# Neural-network predictions for real and hypothetical materials (not calculations)

We ran ML-r²SCAN on yttrium samarium vanadium oxide (YSmV2O8) in I-4m2 and found that its largest thickness coupling k2 is 0.00 %.
We ran ML-r2SCAN+U and HSE06 on Ac(HSnO2)3 in R3m and found that its largest thickness coupling k2 is 1.28 %.
When radium indium aluminum sulfide (Ra2InAlS5) in Cmc2_1 is calculated with ML-r2SCAN+rVV10 and r2SCAN, the largest thickness coupling k2 is 1.13 %.
We ran ML-r²SCAN on Rb3B2Au3Br12O39 in C2 and found that its largest thickness coupling k2 is 2.66 %.